Crystal, Space group, Theory, Effective longitudinal optical phonon frequency [meV]
Nb3Ba5O12F, #176, ML-r2SCAN meta-GGA, 44
Mo2Ag6O7BrF3, #6, ML-r2SCAN meta-GGA, 30
K2HfSi3O9, P63/m, ML-r2SCAN meta-GGA, 58
Zn5In2Se8, I-4m2, ML-r2SCAN meta-GGA, 26
CaLaO4B, #123, ML-r2SCAN meta-GGA, 56
GaPSeS3, #1, ML-r2SCAN meta-GGA, 34
Ba3Ag2S4, C2/m, ML-r2SCAN+rVV10 and r2SCAN, 29
BiSb3Se6, #160, ML-r2SCAN+rVV10 and r2SCAN, 18
BeMnCaP2, #156, ML-r2SCAN meta-GGA, 43
TaGaZn2N4, #146, ML-r2SCAN meta-GGA, 76
Al5Sr3Na6H27, #82, ML-r2SCAN meta-GGA, 71
HgBa3B2O7, #166, ML-r2SCAN meta-GGA, 40
Sn4NaRb7Se4S8, #36, ML-r2SCAN meta-GGA, 19
LiTa3O8, P21/c, ML-r2SCAN meta-GGA, 82
W2Ba3O9, #70, ML-r2SCAN meta-GGA, 47
Si2TeS3, #4, ML-r2SCAN+rVV10 and r2SCAN, 50
Sc10Se19, C2/c, ML-r2SCAN+rVV10 and r2SCAN, 28
LiScZr2O6, C2/c, ML-r2SCAN meta-GGA, 78
AgThPO, #166, ML-r2SCAN meta-GGA, 42
Sr6ZrO8, Fm-3m, ML-r2SCAN meta-GGA, 60
Sn3GeTe2S2, #34, ML-r2SCAN meta-GGA, 20
VBa2N3, #15, ML-r2SCAN meta-GGA, 44
Sn11Be3Sr2N14, #31, ML-r2SCAN meta-GGA, 51
Ca2SiO4, #62, ML-r2SCAN meta-GGA, 69